FeSi3Ge2 (space group P1), Fe-site vacancy, in the growth that favours it most
functional: ML-r2SCAN with HSE06 band edges
remark: further charges may be stable
defect formation energy with EF halfway between the VBM and CBM: 2.32 eV